Estimates, from a fitted model

For each compound: ML-estimated energy gap [eV]; ML-estimated static relative permittivity; ML-estimated melting point T_m [K]
CsMg9VC3N9: 2.27 11.1 1585
La1 Na1 Se4: 1.68 13.8 1113
Cd6 Hg1 K6 S28 Sn9: 2.40 10.2 944
Sr2ZnTe0.95Se0.05O6: 4.11 15.2 1783
In0.204Ga0.796Sb0.92As0.08: 0.53 16.2 908
Rb2HfNi2I4Br6: 2.02 6.9 829
Se2 Sn1 Tl2: 0.57 46.5 786
LaTl9Te6: 0.46 45.0 977
Cs0.7Na2.3BiO4: 2.37 10.0 1159
K0.9Li0.1La2NbO6: 4.23 22.9 2057
Cl6 Cu3 Se2 Zr1: 1.91 8.7 700
Cu2.1Zn1.04Ge0.5088Sn0.0212Si0.43Se4: 1.58 11.0 1176
Cs2Cd3S4: 3.18 10.4 1273
Ag1 Cs2 Se4 V1: 1.41 8.3 995
As2 B1 O8 Tm1: 5.35 8.3 1436
NaInSnS3.5Se0.5: 2.46 9.1 956